Machine-learning estimates, not calculations

{"formula": "zinc-blende InP", "sg": "F-43m", "case": "S on P's site next to interstitial O", "xc": "ML-HSE06 hybrid DFT", "binding energy (positive if they attract) (S_P(+1) + O_i(0) → S_P–O_i(+1)) [eV]": 0.14}
{"formula": "wurtzite GaN", "sg": "P63mc", "case": "Te on N's site next to interstitial C", "xc": "ML-estimated HSE06 hybrid DFT", "binding energy (positive if they attract) (Te_N(+1) + C_i(-1) → Te_N–C_i(0)) [eV]": 0.81}
{"formula": "zinc-blende Si0.5Ge0.5", "case": "C–P defect pair (C_i–P_Ge), atomically ordered alloy", "xc": "ML-HSE06 hybrid DFT", "binding energy (positive if they attract) (P_Ge(+1) + C_i(0) → P_Ge–C_i(+1)) [eV]": 0.51}
{"formula": "HfZrO4", "sg": "Pc", "case": "Fe on Hf's site next to N on O's site, an ordered alloy", "xc": "ML-HSE06 hybrid DFT", "binding energy (positive if they attract) (Fe_Hf(+1) + N_O(+5) → Fe_Hf–N_O(+6)) [eV]": 1.32}
{"formula": "alpha-quartz SiO2", "case": "K–Se defect pair (K_i–Se_O)", "xc": "estimated HSE06 hybrid DFT", "binding energy (positive if they attract) (Fermi level at the valence band's top) [eV]": -1.1}
{"formula": "alpha-Al2O3", "sg": "R-3c", "case": "P–F defect pair (P_O–F_O)", "xc": "ML-predicted HSE06 hybrid DFT", "binding energy (positive if they attract) (F_O(+1) + P_O(+3) → F_O–P_O(+4)) [eV]": -0.67}
{"formula": "tungstenite (WS2)", "sg": "P6_3/mmc", "case": "K–Sc defect pair (K_i–Sc_W)", "xc": "ML-estimated HSE06 hybrid DFT", "binding energy (positive if they attract) (Sc_W(-2) + K_i(+1) → Sc_W–K_i(-1)) [eV]": 0.98}
{"formula": "InGaZnO4", "sg": "P2/m", "case": "Be–vacancy defect pair (Be_i–V_Zn), atomically ordered alloy", "xc": "estimated HSE06 hybrid DFT", "binding energy (positive if they attract) (between neutral defects) [eV]": 7.07}
{"formula": "alpha-Ge", "case": "Cu–S defect pair (Cu_i–S_Ge)", "xc": "surrogate HSE06 hybrid DFT", "binding energy (positive if they attract) (Fermi level at the conduction band's bottom) [eV]": 0.79}
{"formula": "diamond cubic Si", "sg": "Fd-3m", "case": "O–Co defect pair (O_i–Co_i)", "xc": "ML-estimated HSE06 hybrid DFT", "binding energy (positive if they attract) (Co_i(+1) + O_i(0) → Co_i–O_i(+1)) [eV]": 0.41}
{"formula": "3C-SiC", "sg": "F-43m", "case": "Mo on C's site next to interstitial Na", "xc": "ML-HSE06 hybrid DFT", "binding energy (positive if they attract) (Fermi level at the valence band's top) [eV]": -0.55}
{"formula": "fluorite CaF2", "case": "Zn–Be defect pair (Zn_Ca–Be_Ca)", "xc": "surrogate HSE06 hybrid DFT", "binding energy (positive if they attract) (Be_Ca(+1) + Zn_Ca(0) → Be_Ca–Zn_Ca(+1)) [eV]": 0.63}
{"formula": "w-AlN", "case": "Mn–C defect pair (Mn_Al–C_N)", "xc": "ML-HSE06 hybrid DFT", "binding energy (positive if they attract) (C_N(0) + Mn_Al(0) → C_N–Mn_Al(0)) [eV]": 1.32}
{"formula": "cubic Y2O3", "sg": "Ia-3", "case": "Ag on Y's site next to interstitial K", "xc": "surrogate HSE06 hybrid DFT", "binding energy (positive if they attract) (Ag_Y(-1) + K_i(+1) → Ag_Y–K_i(0)) [eV]": 0.88}
{"formula": "cubic AlAs", "case": "As–vacancy defect pair (As_i–V_Al)", "xc": "surrogate HSE06 hybrid DFT", "binding energy (positive if they attract) (v_Al(-2) + As_i(0) → v_Al–As_i(-2)) [eV]": 2.23}
{"formula": "monoclinic HfO2", "sg": "P21/c", "case": "N on O's site next to a vacancy of Hf", "xc": "surrogate HSE06 hybrid DFT", "binding energy (positive if they attract) (between neutral defects) [eV]": 4.17}